1. bilayer Ta2NiSe6: ML-r2SCAN+rVV10 (remark: this method failed a lab check) energy per unit area required to separate the layers 0.336 J/m^2
2. Li3BP2O8 in P-1: ML-HSE06 electronic contribution to the dielectric constant 2.42
3. film of hexagonal Mg(0001) on rhombohedral KLaS2(0001): ML-r2SCAN+rVV10 with HSE06 band edges (remark: this method failed a lab check) electron Schottky barrier 3.06 eV
4. amorphous Ni70P21B9: ML-r2SCAN (remark: a learned potential made the glass) formation energy E_f -0.31 eV per atom
5. Ba4MgSi2N6 in Fddd, La substitutional on Ba (La_Ba): ML-HSE06 (remark: further charges may be stable) (1+/0) donor level above the valence band 2.57 eV
6. Zn2RhO4 in P4_122: ML-r2SCAN predicted E_gap 0.07 eV
7. CaY2RhO6(100) in P2_1/c: ML-r2SCAN E_vac − E_VBM 3.78 eV
8. Nb3Sc gate on a-Al2O3: ML-r2SCAN (remark: a learned potential made the glass) ideal work of separation with unrelaxed surfaces 3.68 J/m^2
9. Mg2TeAsP2Pd3 in Cm, (001) surface: an ML model of the study of adsorption in HSE06+D4 (starting from r2SCAN+rVV10's structures) ΔE_ads(CO) at the HSE06-D4 level -0.63 eV
10. LaNa2Si2(001) in I4/mmm: ML-r2SCAN E_vac − EF 2.42 eV
11. ZnSc2Se4 in P-42m, 300 K: ML-r2SCAN lattice thermal conductivity without isotope scattering 5.5 W m⁻¹ K⁻¹
12. C12H22N4O10 in P-1: ML-r2SCAN+rVV10 hole mass 15.0 m₀
13. Ga0.4375In0.5625P–Hg0.4375Zn0.5625S0.4375Se0.5625 heterointerface on AlAs0.875Sb0.125(001): ML-HSE06 + SOC (remark: this method failed a lab check) conduction band lineup (second layer measured from the first layer) -0.76 eV
14. Sb(0001)/MgTiO3(10−14): ML-r2SCAN+rVV10 with HSE06 band edges electron Schottky barrier 1.38 eV
15. GeNiS(100) in P2_13: ML-r2SCAN E_vac − EF 4.90 eV
16. a-Ta–La–Bi–O (25.6 at.% Ta, 3.27 at.% La, 0.89 at.% Bi and 70.24 at.% O): ML-r2SCAN+rVV10 (remark: a learned potential made the glass) mass per unit volume 7.50 g/cm³